Surrogate-model predictions

- wurtzite AlN, one Br atom in place of a host N atom and one Sn atom in place of a host Al atom side by side: estimated HSE06 (remark: shallow levels aren't counted) position of the +1/0 level above the VBM 4.73 eV
- cubic BAs, Zr at a B site paired with a F_i interstitial: ML-HSE06 (remark: shallow levels aren't counted) transition level for +2/0 relative to the VBM 0.05 eV
- ZnS, interstitially diffusing Al in the +3 charge state, zinc-blende: ML-r2SCAN migration energy 1.63 eV
- HfZrO4 [Pc], C on O's site next to Sr on Hf's site, an ordered alloy: ML-HSE06 (remark: shallow levels aren't counted) transition level above valence band (-2/-4) 3.9 eV
- WSe2, F interstitial carrying total charge +1, bulk 2H: ML-predicted r2SCAN migration enthalpy 1.34 eV
- monoclinic ZrO2, nearest-neighbor pair of Sn substituting for Zr and substitutional Ga on the Zr sublattice: ML-estimated HSE06 binding energy (positive if they attract) (Ga_Zr(+1) + Sn_Zr(0) → Ga_Zr–Sn_Zr(+1)) 0.3 eV
- Al2O3, Pd_int, q = +1, θ-phase: surrogate HSE06 migration barrier 0.37 eV
- ZnTe, +1 state of the Br interstitial, zinc-blende: estimated r2SCAN migration barrier 0.87 eV
- zinc-blende InP [F-43m], substitutional Fe on the In site as a nearest neighbour of B at a site normally held by In: surrogate HSE06 (remark: shallow levels aren't counted) transition level above valence band (0/-1) 0.74 eV
- Si [Fd-3m], interstitial Zr in charge state +1, diamond-cubic: estimated r2SCAN long-range migration barrier 2.37 eV
- wurtzite GaN [P63mc], strontium in place of one gallium atom paired with a missing gallium atom: surrogate HSE06 binding energy (positive if they attract) (between neutral defects) 2.37 eV
- monoclinic HfO2 [P21/c], nearest-neighbour pair of the N-on-O substitution and Cu at a site normally held by Hf: estimated HSE06 (remark: shallow levels aren't counted) distance of the +2/+1 level below the conduction band 3.89 eV